Estimated by a model fitted to DFT

* zinc-blende SiGe, (V_Ge–S_Ge) defect complex, ordered alloy: surrogate hybrid DFT (HSE06) (remark: shallow levels aren't counted) transition level above valence band (+1/0) 0.16 eV
* HZO (HfZrO₄) (No. 7), (Fᵢ–C_Zr) defect complex, ordered alloy: surrogate hybrid DFT (HSE06) (remark: shallow levels aren't counted) transition level above valence band (-3/-5) 5.11 eV
* Si2N2O (Cmc21), Cd on Si's site next to a vacancy of N: estimated hybrid DFT (HSE06) (remark: shallow levels aren't counted) transition level above valence band (+2/+1) 0.48 eV
* IGZO (InGaZnO₄) (No. 10), (S_O–Re_In) defect complex, ordered alloy: estimated hybrid DFT (HSE06) (remark: shallow levels aren't counted) transition level above valence band (+6/+4) 0.36 eV
* m-hafnium oxide, (Fᵢ–B_Hf) defect complex: ML-predicted hybrid DFT (HSE06) (remark: shallow levels aren't counted) transition level above valence band (-3/-4) 5.61 eV
* α-alumina, (Nᵢ–Hf_Al) defect complex: estimated hybrid DFT (HSE06) (remark: shallow levels aren't counted) transition level above valence band (+2/+1) 2.13 eV
* zinc oxide (ZnO), (Nb_Zn–Cu_Zn) defect complex: estimated hybrid DFT (HSE06) (remark: shallow levels aren't counted) transition level above valence band (+1/0) 2.44 eV
* baddeleyite (zirconia), (V_Zr–Mn_Zr) defect complex: ML-predicted hybrid DFT (HSE06) (remark: shallow levels aren't counted) transition level above valence band (-5/-6) 3.78 eV
* zirconium silicate (ZrSiO₄) (No. 141), (Nᵢ–Zn_Si) defect complex: estimated hybrid DFT (HSE06) (remark: shallow levels aren't counted) transition level above valence band (+1/0) 1.74 eV